A fitted model's guesses for materials that may not exist

Compound, Space group, Case, Method, Result
MgH2, Cmce, at a temperature of 300 K, ML-r²SCAN, isotope-pure lattice thermal conductivity (LTC) 18 W/m-K
NaCd2AlTe4, I-42m, at a temperature of 300 K, ML-r2SCAN+rVV10, isotope-pure lattice thermal conductivity (LTC) 1.5 W/m-K
CsBa3Ca3AgGe3, P1, at 300 K, ML-r²SCAN, isotope-pure lattice thermal conductivity (LTC) 0.7 W/m-K
Sr7Mg5Si8O28, Cm, at a temperature of 300 K, ML-r²SCAN, isotope-pure lattice thermal conductivity (LTC) 1.7 W/m-K
AlGeTe3, P-31m, -, ML-r2SCAN+D4, direction-averaged phonon thermal conductivity of the isotopically pure crystal at room temperature from the Boltzmann transport equation with r2SCAN 4 W/m-K
CaMg2F6, Pnma, temperature: 300, ML-r²SCAN, direction-averaged phonon thermal conductivity of the isotopically pure crystal at room temperature from the Boltzmann transport equation with r2SCAN 6 W/m-K
Na5Mn14Fe3NiW6O44, P21/c, at a temperature of 300 K, ML-r2SCAN+U, isotope-pure lattice thermal conductivity (LTC) 2.3 W/m-K
CdSiO3, R-3, at 300 K, ML-r²SCAN, isotope-pure lattice thermal conductivity (LTC) 10 W/m-K
GeI2Br, C2/m, at a temperature of 300 K, ML-r2SCAN+rVV10, isotope-pure lattice thermal conductivity (LTC) 0.4 W/m-K
Rb2Cu2ThSe4, C2/m, at 300 K, ML-r²SCAN, isotope-pure lattice thermal conductivity (LTC) 1.2 W/m-K
CsVSe2, P-1, at 300 K, ML-r²SCAN, isotope-pure lattice thermal conductivity (LTC) 0.8 W/m-K
K3Sc2Cl9, Pcca, at a temperature of 300 K, ML-r2SCAN+rVV10, isotope-pure lattice thermal conductivity (LTC) 0.5 W/m-K
Ba2Ti3O8, C2/c, at 300 K, ML-r2SCAN+U+rVV10, isotope-pure lattice thermal conductivity (LTC) 2.3 W/m-K
Mn2GaCuSi2PO11, Pnma, at a temperature of 300 K, ML-r2SCAN+U, isotope-pure lattice thermal conductivity (LTC) 3 W/m-K
K8GeP4, P212121, at 300 K, ML-r²SCAN, isotope-pure lattice thermal conductivity (LTC) 0.6 W/m-K
GaInF6, R-3, at a temperature of 300 K, ML-r²SCAN, isotope-pure lattice thermal conductivity (LTC) 6 W/m-K